Estimated by a model fitted to DFT

Calculations on vacancy-mediated Sb diffusion on the Ge sublattice in germanium (Fd$\bar{3}$m) (diamond-cubic, q = +1) with ML-predicted r2SCAN yield a migration barrier of 1 eV.
Calculations on interstitial W diffusion in lithium metatantalate (R3c) (rhombohedral, q = +2) with ML-estimated HSE06 yield a migration barrier of 2.11 eV.
Calculations on interstitial Fe diffusion in hafnium dioxide (P2$_1$/c) (monoclinic, q = 0) with surrogate HSE06 yield a migration barrier of 2.33 eV.
Calculations on In migration by the interstitial mechanism in ZrSiO4 (I41/amd) (zircon-type, charge +3) with surrogate r2SCAN yield a migration barrier of 0.37 eV.
With ML-HSE06, we obtain for Ta migration by the interstitial mechanism in AlAs (F-43m) (zinc-blende, charge 0) a migration barrier of 1.85 eV.
With ML-estimated r2SCAN, we obtain for interstitial O diffusion in carbon (Fd$\bar{3}$m) (diamond-cubic, q = 0) a migration barrier of 3.55 eV.
With ML-HSE06, we obtain for vacancy-mediated Ta diffusion on the Si sublattice in carborundum (P6$_3$mc) (4H, q = +2) a migration barrier of 5.66 eV.
With estimated r2SCAN, we obtain for Pd migration by the interstitial mechanism in Y3Al5O12 (Ia-3d) (garnet, charge +1) a migration barrier of 0.53 eV.
With ML-r2SCAN, we obtain for Mo migration by the vacancy mechanism in GaN (P63mc) (wurtzite, on Ga's site, paired with a vacancy of Ga, charge -2) a migration barrier of 2.65 eV.
With estimated r2SCAN, we obtain for interstitial W diffusion in zinc telluride (F$\bar{4}$3m) (zinc-blende, q = +2) a migration barrier of 1.19 eV.
With ML-estimated r2SCAN, we obtain for vacancy-mediated Sn diffusion on the Zn sublattice in zinc(II) selenide (F$\bar{4}$3m) (zinc-blende, q = 0) a migration barrier of 1.64 eV.
With ML-r2SCAN, we obtain for interstitial Bi diffusion in lanthanum aluminum oxide (R$\bar{3}$c) (rhombohedral, q = +3) a migration barrier of 1.7 eV.
Calculations on N migration by the interstitial mechanism in BeO (P63mc) (wurtzite, charge +1) with ML-r2SCAN yield a migration barrier of 2.19 eV.
Calculations on interstitial Se diffusion in zirconium oxide (P2$_1$/c) (monoclinic, q = +4) with surrogate r2SCAN yield a migration barrier of 2.69 eV.
Calculations on interstitial Sn diffusion in disilicon dinitride oxide (Cmc2$_1$) (orthorhombic, q = +2) with ML-estimated r2SCAN yield a migration barrier of 0.91 eV.
Calculations on interstitial Ge diffusion in gallium(III) phosphide (F$\bar{4}$3m) (zinc-blende, q = 0) with ML-estimated HSE06 yield a migration barrier of 0.83 eV.
With ML-estimated HSE06, we obtain for vacancy-mediated Se diffusion on the O sublattice in gallia (C2/m) (β-phase, q = 0) a migration barrier of 3.81 eV.
Calculations on Cd migration by the interstitial mechanism in MgO (Fm-3m) (rock-salt, charge 0) with ML-predicted r2SCAN yield a migration barrier of 0.77 eV.
With ML-predicted r2SCAN, we obtain for vacancy-mediated Ca diffusion on the Cd sublattice in cadmium(II) telluride (F$\bar{4}$3m) (zinc-blende, q = -2) a migration barrier of 1.25 eV.
With surrogate r2SCAN, we obtain for interstitial Ga diffusion in silicon dioxide (P3$_2$21) (α-quartz, q = 0) a migration barrier of 0.57 eV.
Calculations on interstitial Te diffusion in aluminium oxide (R$\bar{3}$c) (corundum, q = +2) with ML-HSE06 yield a migration barrier of 2.39 eV.
Calculations on vacancy-mediated Al diffusion on the N sublattice in zirconium mononitride (Fm$\bar{3}$m) (rock-salt) with ML-estimated r2SCAN yield a migration barrier of 4.46 eV.
Calculations on O migration by the vacancy mechanism in Si3N4 (P63/m) (β-phase, on N's site, paired with a vacancy of N, charge +4) with ML-predicted HSE06 yield a migration barrier of 3.35 eV.
Calculations on vacancy-mediated Se diffusion on the O sublattice in titania (I4$_1$/amd) (anatase, q = 0) with surrogate r2SCAN yield a migration barrier of 2.77 eV.
With estimated r2SCAN, we obtain for vacancy-mediated As diffusion on the Y sublattice in yttrium(III) oxide (Ia$\bar{3}$) (bixbyite, q = -1) a migration barrier of 2.79 eV.
Calculations on vacancy-mediated Hf diffusion on the Ir sublattice in iridium (Fm$\bar{3}$m) (fcc) with ML-estimated r2SCAN yield a migration barrier of 2.61 eV.
Calculations on interstitial Pd diffusion in indium sesquioxide (Ia$\bar{3}$) (bixbyite, q = +3) with ML-r2SCAN yield a migration barrier of 1.28 eV.
With ML-estimated r2SCAN, we obtain for Te migration by the vacancy mechanism in Al (Fm-3m) (fcc, on Al's site, paired with a vacancy of Al) a migration barrier of 0.99 eV.
With estimated HSE06, we obtain for interstitial Fe diffusion in aluminium nitride (P6$_3$mc) (wurtzite, q = +3) a migration barrier of 2.05 eV.
Calculations on interstitial W diffusion in yttrium trifluoride (Pnma) (orthorhombic, q = 0) with ML-HSE06 yield a migration barrier of 1.17 eV.
With ML-r2SCAN, we obtain for vacancy-mediated Zn diffusion on the Nb sublattice in niobium metal (Im$\bar{3}$m) (bcc) a migration barrier of 0.97 eV.
Calculations on interstitial Al diffusion in dicopper oxide (Pn$\bar{3}$m) (cuprite, q = +3) with ML-estimated r2SCAN yield a migration barrier of 0.66 eV.